# Output of a DFT surrogate for possibly hypothetical materials (not simulated directly)

[ML-r²SCAN] orthorhombic Cs2HfLi2Te4 (No. 21): r2SCAN band gap without spin-orbit coupling = 2.2 eV
[ML-r²SCAN] Lu6H13Cl2NO2PtSe (P-1): r2SCAN band gap without spin-orbit coupling = 2.2 eV
[ML-r²SCAN] trigonal CoGaO4Zn2 (No. 164): r2SCAN band gap without spin-orbit coupling = 0.7 eV
[ML-r²SCAN] Li15AgTa16O48 (P-1): r2SCAN band gap without spin-orbit coupling = 2.4 eV
[ML-r²SCAN] monoclinic ordered Cs0.25K2Li0.75LaCl6 (No. 11): r2SCAN band gap without spin-orbit coupling = 4.8 eV
[ML-r²SCAN] monoclinic ordered Cs0.5Rb0.25K0.25Br (No. 10): r2SCAN band gap without spin-orbit coupling = 4.9 eV
[ML-r²SCAN] tetragonal AlNbO6Ti (No. 79): r2SCAN band gap without spin-orbit coupling = 3.0 eV
[ML-r²SCAN] monoclinic Au3Ca4Dy3LiO12Tm (No. 11) (remark: 4f levels left out): r2SCAN band gap without spin-orbit coupling = 2.8 eV